Estimated by a model fitted to DFT

According to estimated HSE06, the Fe_Al-Li_i pair in alpha-Al2O3 (remark: shallow levels aren't counted) has a thermodynamic charge transition level (0/-1) from the valence band of 6.74 eV. At the surrogate HSE06 level, F on As's site next to Nb on Ga's site in zinc-blende GaAs shows an association energy for F_As(0) + Nb_Ga(0) → F_As–Nb_Ga(0) of 1.13 eV. At the ML-predicted HSE06 level, As on O's site next to Sr on Hf's site in m-HfO2 shows a binding energy (attraction positive) for As_O(+5) + Sr_Hf(-2) → As_O–Sr_Hf(+3) of 3.34 eV. At the ML-estimated HSE06 level, Ga on the Si sublattice next to substitutional Te on the Si site in 4H-SiC shows a binding energy with the Fermi level at the valence band's top of 0.68 eV. According to surrogate HSE06, the S_O-V_O complex in bixbyite In2O3 [Ia-3] (remark: shallow levels aren't counted) has a ε(+8/+4) − E_V of 0.23 eV. At the surrogate HSE06 level, a single Na atom replacing Hf paired with Si at a site normally held by Hf at nearest-neighbour distance in HfZrO4 [Pc] (an ordered alloy) (remark: shallow levels aren't counted) shows a -3/-5 level relative to the VBM of 5.55 eV. At the estimated HSE06 level, a nearest-neighbor pair of a V_N vacancy and titanium on the boron site in BN [F-43m] shows a binding energy (Fermi level at mid-gap) of 1.95 eV. According to estimated HSE06, one W atom in place of a host Mo atom directly beside Cl on the S sublattice in 2H-MoS2 (remark: shallow levels aren't counted) has a +1/0 level, VBM-referenced of 0.82 eV. According to ML-r2SCAN, the interstitial Br atom in the +3 charge state in wurtzite AlN has an activation energy for migration of 2.03 eV. At the estimated r2SCAN level, the +3 state of Pt_int in wurtzite ZnO shows a migration barrier of 1.13 eV. At the ML-predicted r2SCAN level, interstitially diffusing P in charge state -1 in WS2 (bulk 2H) shows a diffusion barrier of 1 eV. At the ML-predicted HSE06 level, Sr at a site normally held by Si as a nearest neighbour of Ga at a site normally held by Si in α-quartz SiO2 shows a binding energy with the Fermi level at mid-gap of -0.91 eV. According to ML-estimated HSE06, the Ga-on-Sr substitution paired with C substituting for O at nearest-neighbour distance in tetragonal SrTiO3 has a binding energy of the pair in charge state +5 of 1.25 eV. At the ML-estimated r2SCAN level, the +2 state of Ba interstitial in GaN [P63mc] (wurtzite) shows a kinetic barrier to long-range diffusion of 1.4 eV. At the ML-predicted HSE06 level, a sodium atom at an interstitial site beside tellurium at a germanium site in diamond-cubic Ge shows a binding energy at E_F = the conduction band's bottom of 0.13 eV. According to ML-estimated HSE06, substitutional N on the O site paired with the As_Y substitutional defect at nearest-neighbour distance in cubic Y2O3 [Ia-3] (remark: shallow levels aren't counted) has a location of ε(+5/+4) above the valence band edge of 1.08 eV.